formula; theory; n-type barrier height [eV]
β-gallia-type Al2O3(100)–Cd(0001) interface; ML-r2SCAN+rVV10 with HSE06 band edges; 2.41
Al2SiO5(101)–Zr(0001) interface; ML-r2SCAN+rVV10 with HSE06 band edges; 2.18
Ca(001) on KMgF3(110) (cubic perovskite structure); ML-r2SCAN+rVV10 with HSE06 band edges; 1.79
PbWO4(101)–Pt3Sn(111) interface; ML-r2SCAN+rVV10 with HSE06 band edges; 2.40
Os(0001) on BaWO4(101) (scheelite structure); ML-r2SCAN+rVV10 with HSE06 band edges; 2.52
CaWO4(001)–NiAl(110) interface; ML-r2SCAN+rVV10 with HSE06 band edges; 1.07
anatase-type TiO2(101)–Pd(111) interface; ML-r2SCAN+rVV10 with HSE06 band edges; 0.46
TiAl(101) on SnO2(100) (rutile structure); ML-r2SCAN+rVV10 with HSE06 band edges; -0.57
LaScO3(100)–Al(111) interface; ML-r2SCAN+rVV10 with HSE06 band edges; 1.70
BeAl2O4(100)–Ta(110) interface; ML-r2SCAN+rVV10 with HSE06 band edges; 4.34
WO3(001)–Pb(111) interface; ML-r2SCAN+rVV10 with HSE06 band edges; 0.28
KBr(110)–In(101) interface; ML-r2SCAN+rVV10 with HSE06 band edges; 2.18
CaZrO3(001)–Ca(111) interface; ML-r2SCAN+rVV10 with HSE06 band edges; 0.72
BeAl2O4(100)–Pd(001) interface; ML-r2SCAN+rVV10 with HSE06 band edges; 5.70
Cu(001) on ZnTiO3(0001) (ilmenite structure); ML-r2SCAN+rVV10 with HSE06 band edges; 1.83
Ga(010) on Sr2TiO4(001) (K2NiF4 structure); ML-r2SCAN+rVV10 with HSE06 band edges; 0.33